# Approximate values from a learned model (not first-principles results)

Q: What does ML-r²SCAN, quasi-harmonic to first order give for As2O3 (diarsenic trioxide) (space group P21/c, No. 14)?
A: The r²SCAN orientation-averaged coefficient of linear thermal expansion at room temperature is 16.8 ppm/K.

Q: What does ML-r²SCAN, quasi-harmonic to first order give for In5AgSnSe5S3 (space group P-1, No. 2)?
A: The r²SCAN orientation-averaged coefficient of linear thermal expansion at room temperature is 13.7 ppm/K.

Q: What does ML-r²SCAN, quasi-harmonic to first order give for WHg7As16 (space group P1, No. 1)?
A: The r²SCAN orientation-averaged coefficient of linear thermal expansion at room temperature is 12.8 ppm/K.

Q: What does ML-r²SCAN give for K6Rb2CaSn3Pt8 (space group P4mm, No. 99)?
A: The average linear thermal expansivity at room temperature is 20.9 ppm/K.

Q: What does ML-r²SCAN+rVV10, quasi-harmonic to first order give for Na2Pb(OH)6 (space group R-3)?
A: The r²SCAN orientation-averaged coefficient of linear thermal expansion at room temperature is 26.4 ppm/K.

Q: What does ML-r²SCAN, quasi-harmonic to first order give for YBiO3 (space group P21/c)?
A: The r²SCAN orientation-averaged coefficient of linear thermal expansion at room temperature is 6.7 ppm/K.

Q: What does ML-r²SCAN, quasi-harmonic to first order give for VCo2Ni (space group R-3m)?
A: The r²SCAN orientation-averaged coefficient of linear thermal expansion at room temperature is 10.6 ppm/K.

Task: estimate the ML-r²SCAN+rVV10 result for Sc3Te4 (space group I-43d, No. 220).
Answer: average linear thermal expansivity at room temperature 17.9 ppm/K

Task: estimate the ML-r²SCAN result for Be5Si4 (space group Pnma, No. 62).
Answer: average linear thermal expansivity at room temperature 10.6 ppm/K

Q: What does ML-r²SCAN+rVV10, quasi-harmonic to first order give for Ca2LaRuO6 (space group Pc)?
A: The r²SCAN orientation-averaged coefficient of linear thermal expansion at room temperature is 8.0 ppm/K.

Task: estimate the ML-r²SCAN result for CsGa7 (space group R-3m, No. 166).
Answer: average linear thermal expansivity at room temperature 17.7 ppm/K

Task: estimate the ML-r²SCAN result for In4Mo3WN12 (space group P42/m).
Answer: average linear thermal expansivity at room temperature 3.0 ppm/K

Q: What does ML-r²SCAN give for Cd3Cr9S16 (space group P-4m2)?
A: The average linear thermal expansivity at room temperature is 7.1 ppm/K.

Task: estimate the ML-r²SCAN, quasi-harmonic to first order result for Sc4Rh2Pt (space group R-3m, No. 166).
Answer: r²SCAN orientation-averaged coefficient of linear thermal expansion at room temperature 9.6 ppm/K

Q: What does ML-r²SCAN give for TiV2C3 (space group Immm, No. 71)?
A: The average linear thermal expansivity at room temperature is 7.0 ppm/K.

Task: estimate the ML-r²SCAN, quasi-harmonic to first order result for C6H8Be2F6N4 (space group C2/c, No. 15).
Answer: r²SCAN orientation-averaged coefficient of linear thermal expansion at room temperature 19.4 ppm/K